Estimated by a model fitted to DFT

We ran ML-estimated HSE06 on the (Mo_C–Ba_Si) defect complex in 4H-SiC [P6_3mc] and found that its association energy for neutral pair from neutral constituents (positive if bound) is 3.66 eV. We ran ML-predicted HSE06 on the (Zn_Ga–Nb_Ga) defect complex in wurtzite GaN [P6_3mc] and found that its association energy for Nb_Ga^{2+} + Zn_Ga^{-} -> (Nb_Ga-Zn_Ga)^{+} (positive if bound) is 1.1 eV. When Ag on Hf's site next to C on O's site in monoclinic HfO2 [P21/c] is calculated with ML-predicted HSE06, the association energy for Ag_Hf^{3-} + C_O^{2+} -> (Ag_Hf-C_O)^{-} (positive if bound) is 2.9 eV. When the (H_i–Ta_Ga) defect complex in zinc-blende GaAs is calculated with ML-HSE06, the association energy for Ta_Ga^{2+} + H_i^{+} -> (Ta_Ga-H_i)^{3+} (positive if bound) is -0.5 eV.